Machine-learning estimates, not calculations

Q: What does ML-r2SCAN give for the Ni_Co-V_Co pair in fluorite-type CoSi2?
A: The rate-limiting migration barrier is 2.57 eV.

Task: estimate the estimated r2SCAN result for Cu migration by the interstitial mechanism in HfO2 (P21/c) (monoclinic, charge -1).
Answer: migration energy 2.04 eV

Q: What does ML-r2SCAN give for the P_Al-V_Al pair in charge state -3 in Al2O3 (corundum)?
A: The migration barrier is 2.62 eV.

Q: What does estimated r2SCAN give for the interstitial W atom with charge 0 in YF3 (Pnma) (orthorhombic)?
A: The migration energy is 1.2 eV.

Q: What does ML-estimated r2SCAN give for As in interstitial configuration carrying total charge -1 in TiO2 (rutile)?
A: The hopping barrier for long-range diffusion is 0.96 eV.

Q: What does ML-estimated r2SCAN give for W on interstitial sites in the +6 charge state in In0.5Ga0.5As, with In and Ga in alternate (001) planes (the real alloy is mostly random)?
A: The diffusion barrier is 1.88 eV.

Q: What does surrogate r2SCAN give for Ge interstitial [0] in bulk 2H-WS2?
A: The migration energy is 0.98 eV.

Q: What does ML-r2SCAN give for Cl_N bound to a nearest-neighbour N vacancy with charge +3 in BN (hexagonal)?
A: The migration barrier is 5.22 eV.

Task: estimate the ML-predicted r2SCAN result for Zn on the Ga site paired with a Ga vacancy with charge -3 in Ga2O3 (β-phase).
Answer: migration energy 2.17 eV

Task: estimate the ML-estimated HSE06 result for interstitially diffusing C in the -2 charge state in ZrSiO4 (zircon-type).
Answer: diffusion barrier 1.33 eV

Task: estimate the ML-r2SCAN result for diffusing Pd interstitials with charge +1 in diamond.
Answer: rate-limiting migration barrier 2.57 eV

Task: estimate the ML-predicted HSE06 result for the +1 state of interstitial W atoms in Si (Fd-3m) (diamond-cubic).
Answer: migration barrier 1.86 eV